## In₀.₉₃₇₅Al₀.₀₆₂₅P/InAs₀.₃₁₂₅P₀.₆₈₇₅ heterojunction, (001) orientation, at the in-plane lattice constant of In₀.₂₅Al₀.₇₅As
ML-HSE06 with spin–orbit coupling results
remark: this method failed a lab check
conduction band offset Ec(second layer) − Ec(first layer): -0.23 eV

## trigonal Cu₂GeSiO₆ [P31c]
ML-DFT-r2SCAN results
conduction-band effective mass: 10.5 m₀

## NaErS₂ (0001) covered by K₂S (111)
ML-r2SCAN+rVV10 with HSE06 band edges results
remark: 4f levels left out
valence band offset Ev(film) − Ev(substrate): 0.46 eV

## tetragonal SnPd₁₄Mg [P4/mmm]
ML-DFT-r2SCAN results
estimated bandgap: 0.00 eV

## triclinic AgY₂NaS₄ [P1̄]
ML-r2SCAN+rVV10 results
shear modulus G: 30.2 GPa

## Sn19Te4Pt21O14 [F222]
ML-r2SCAN+rVV10 results
estimated bandgap: 0.00 eV

## Cs4CuGaPo4 [I222]
ML-DFT-HSE06 results
estimated bandgap: 1.77 eV

## tetragonal TaCaN₂ [I4₁/amd]
ML-r2SCAN, quasi-harmonic to first order results
mean linear thermal expansion coefficient at 300 K from r2SCAN: 9.8 ppm/K